Machine-learning estimates, not calculations

Compound, Symmetry, System, Theory, Remark, Result
InP, -, Hᵢ–Ta_In center, surrogate HSE06, -, complex binding energy for neutral pair from neutral constituents (positive means attraction) 0.85 eV
AlAs, -, "diffusion of the Zr_Al-Va_Al complex, charge state -2", ML-HSE06, -, migration barrier 2.01 eV
rhombohedral LaAlO₃, -, Va_La–As_La center, ML-estimated HSE06, shallow levels aren't counted, (3-/5-) defect level above the top of the valence band 4.29 eV
wurtzite AlN, P63mc, Ge on Al's site next to Sn on Al's site, estimated HSE06, -, complex binding energy for (Ge_Al–Sn_Al)⁰ formed from Ge_Al⁺ + Sn_Al⁻ (positive means attraction) 0.68 eV
zircon-type HfSiO₄, -, Mo_Si–In_Hf center, estimated HSE06, -, complex binding energy for neutral pair from neutral constituents (positive means attraction) 3.84 eV
ordered Hf₀.₅Zr₀.₅O₂, "Pc, No. 7", "Y_Zr–P_O center, an ordered alloy", surrogate HSE06, shallow levels aren't counted, (6+/4+) defect level above the top of the valence band 1.52 eV
β-Si₃N₄, -, "As interstitial migration, charge state +3", ML-estimated r2SCAN, -, migration barrier 0.27 eV
alpha-quartz SiO₂, "P3₂21, No. 154", Liᵢ–Beᵢ center, ML-HSE06, shallow levels aren't counted, (+/-) defect level above the top of the valence band 6.81 eV